Estimates, from a fitted model

Each compound, then its ML-estimated hardness [GPa]
Ni₂₁Zn₂₅: 4.18
R3m AsTe₃Tl₃: 0.56
Pd₁.₀₁₂₅Mn₀.₉₇₅Te₁.₀₀₂₄O₀.₀₁₀₁: 2.04
FeIO₂: 4.21
YNiRh3: 4.67
MnSb₀.₀₂P₀.₉₈: 8.5
NaGd3BaMnO8: 7.8
Cu₂MoO₇S: 3.37
CePRh₃: 5.6
O₁₀Sb₂Sr₃Zr: 8.0
La₂.₈Ho₀.₂NbO₇: 6.3
Fe0.0075Co0.96Ni0.029SbRu0.0075S0.996: 9.4
Hf2ZrNi2As4Pd2: 5.5
Nb₀.₉₉Rh₀.₀₁: 0.99
Fe₃Lu: 5.4
O₇P₂Re: 8.5